Estimated by a model fitted to DFT

Within ML-HSE06, a nearest-neighbor pair of interstitial O and an extra, interstitial Hf atom in baddeleyite-type HfO2 (remark: shallow levels aren't counted) is found to have a transition level below conduction band (+2/+1) of 1.66 eV.